{"formula": "rhombohedral Ba3ScAlB2Se6O30", "sg": "R-3, #148", "xc": "ML-r2SCAN meta-GGA", "polaronic hole mass [m_0]": 18}
{"formula": "Tl5Bi", "sg": "C2/m", "xc": "ML-r²SCAN+rVV10", "product of bulk resistivity and mean free path (ρ_0λ) along the optimal axis [×10⁻¹⁶ Ω m²]": 12}
{"formula": "orthorhombic Nb11V3Au3C", "sg": "Imm2, #44", "xc": "ML-r2SCAN meta-GGA", "imaginary part of the interband dielectric function at 0.75 eV": 75}
{"formula": "triclinic U6Re2AsO2", "sg": "P-1, #2", "xc": "ML-r2SCAN meta-GGA", "bulk modulus (K) [GPa]": 123}
{"formula": "orthorhombic Fe3Co6PtPb4W3", "sg": "Imm2, #44", "xc": "ML-r2SCAN meta-GGA", "current spin polarization [%]": 30}
{"formula": "monoclinic Mg2WO4(SeO3)", "sg": "P2_1, #4", "xc": "ML-r2SCAN meta-GGA", "unsigned hydrostatic piezo coefficient d_h [pC/N]": 5.7}
{"formula": "tetragonal Hf4Mg3Pd", "sg": "P4/mmm, #123", "xc": "ML-r2SCAN meta-GGA", "volume-normalized absorption cross section of a small nanosphere in water (400–700 nm) [μm²/μm³]": 16}
{"formula": "CuAl2AsSe2", "sg": "I-4m2", "case": "at 300 K", "xc": "ML-r²SCAN+rVV10", "phonon frequency below which 50% of the heat is carried [cm⁻¹]": 43}
{"formula": "tetragonal Sc4TaNb4Sn2Rh5", "sg": "I4mm, #107", "xc": "ML-r2SCAN meta-GGA", "R(550 nm) [%]": 53}
{"formula": "monoclinic Pt5Si", "sg": "C2/m, #12", "xc": "ML-r2SCAN meta-GGA", "66 component of the elastic stiffness tensor in Voigt notation [GPa]": 75}
{"formula": "orthorhombic La3Zn2Pd3Au", "sg": "Amm2, #38", "xc": "ML-r2SCAN meta-GGA", "R(550 nm) [%]": 49}
{"formula": "tetragonal Sc3Al2Zn12Co7", "sg": "P4mm, #99", "xc": "ML-r2SCAN meta-GGA", "mean ε2 over 800–2500 nm (interband only, no Drude term)": 40}